Estimates, from a fitted model

For each compound: ML-estimated smallest direct gap [eV]; ML-estimated thermal conductivity [W/(m K)]; ML-estimated enthalpy of formation [eV/atom]; ML-estimated bulk modulus [gigapascals]
Li2PdC2 (lithium palladium carbide): 1.9, 7.3, -0.10, 53
Tm3Ge4I4: 1.1, 7.3, -1.0, 30
NbAg3S4 (niobium silver sulfide): 2.9, 1.1, -0.52, 26
Cd0.71Zn0.29O: 2.1, 6.0, -1.4, 140
YMoN3 (yttrium molybdenum nitride) (R3c, No. 161): 2.1, 8, -1.0, 120
ZrMn2O4 (zirconium manganese oxide): 3.3, 3.3, -2.8, 150
Li2Nb4S11 (lithium niobium sulfide) (R-3c, No. 167): 1.0, 1.8, -1.1, 53
Al3IrP3 (aluminum iridium phosphide): 1.6, 5.8, -0.79, 120
Ag2Cs6GePt9Se15: 1.5, 0.63, -0.67, 23
Br2H9Li20N9: 4.3, 3.0, -0.72, 33
BaPrCuSe3 (barium praseodymium copper selenide): 2.1, 1.0, -1.8, 47
RbHo2CuSe4: 1.8, 1.3, -1.7, 49
KSrTbS3 (potassium strontium terbium sulfide): 3.9, 2.5, -2.2, 46
Al2FeN3: 2.3, 19, -1.1, 170
Sr3Ag2Ge2S8: 3.0, 0.67, -1.2, 48
I2MnO4: 2.5, 1.8, -0.9, 38
LaMoN3: 1.9, 7.6, -1.0, 160
Al1.02In1.96Ga1.0098B0.0102P4: 2.3, 8, -0.48, 78
Cs0.25K0.75BaAsS4: 3.0, 1.0, -1.2, 21
P63/mmc ZnWSe4: 1.1, 2.1, -0.45, 35
Ba0.33TiZn0.67O3 (barium titanium zinc oxide): 3.9, 2.0, -3.0, 140
Ca1.764H2.529Cl0.4I0.6: 4.1, 2.4, -1.1, 34
SnBi1.47Sb2.53Te7: 0.23, 0.64, -0.20, 37
Y2Er2Ga2SeO8: 3.9, 3.0, -3.3, 140